At the ML-r²SCAN+rVV10 level, P6/mmm yttrium disilicide (11$\bar{2}$0) on top of Pmc2$_{1}$ ScAlN$_{2}$(100) [wurtzite (11-20)] (remark: this method failed a lab check) shows a work of separation of 1.60 J/m².

At the ML-HSE06 + SOC level, the Al$_{x}$Ga$_{1-x}$N (x = 0.1875)–In$_{0.125}$Al$_{0.6875}$Ga$_{0.1875}$N heterointerface grown on GaN(10$\bar{1}$0) (remark: this method failed a lab check) shows a hole barrier from the first layer into the second of 0.18 eV.

At the ML-r²SCANh level, Ca$_{4}$CdSi$_{6}$HgAs$_{12}$ (P3m1, trigonal) shows a static permittivity of 16.8.

According to an ML model of a learned potential, amorphous As81Al19 oxynitride with 35% N has a density of 3.92 g/cm³.

According to ML-r2SCAN meta-GGA, a (101) slab of CdSe$_{6}$ (cadmium selenide) (P$\bar{1}$, triclinic) has an ionization energy of 5.34 eV.

According to ML-r²SCAN+rVV10, NaCsGa2Te3 (C2/m) has a predicted band gap of 1.47 eV.

According to ML-r2SCAN meta-GGA, Cs$_{3}$AgCr$_{4}$O$_{14}$ (cesium silver chromium oxide) (C2/c, monoclinic) has a mean electron mass of 16.4 m_e.

According to ML-r²SCAN+rVV10, non-crystalline 46.2In$_{2}$O$_{3}$·40MgO·7.7Ga$_{2}$O$_{3}$·6.2ZnO (remark: a learned potential made the glass) has a Young's modulus of 113 GPa.